Output of a DFT surrogate for real and hypothetical materials

According to ML-r2SCAN, LuTcNi3O8 (space group P1) has a mean lattice thermal conductivity with one isotope of each element at 300 K by the Boltzmann equation in r2SCAN of 4.3 W/(m K).
According to ML-HSE06, SrMg$_{30}$FeO$_{32}$ (space group P4/mmm, #123) has an estimated band gap of 3.67 eV.
According to ML-r2SCAN+rVV10, Y$_{2}$MgHfTe$_{6}$ (space group P$\bar{3}$1m, #162) has a hole mass of 0.40 m_e.
According to ML-r2SCAN, erbium antimonide (space group Fm$\bar{3}$m, #225) has a shear modulus of 42.7 GPa.
According to ML-r2SCAN, BaSrMgWO6 (space group F-43m) (at 300 K) has an isotopically pure lattice thermal conductivity of 3.03 W/(m K).
According to ML-r2SCAN, glassy zirconium-boron (73 at.% Zr and 27 at.% B) (remark: a learned potential made the glass; the modulus is about 15% above a fully relaxed glass's) has a Young's modulus of 99 GPa.
According to ML-r2SCAN+rVV10, C12H20Zr2O2 (space group P21/c) has a mean electron mass of 7.0 electron masses.
At the ML-r2SCAN+rVV10 level, Si$_{16.1}$P$_{10.4}$Ti$_{5.1}$O$_{68.4}$ glass (remark: a learned potential made the glass) shows a formation energy of -2.78 eV/atom.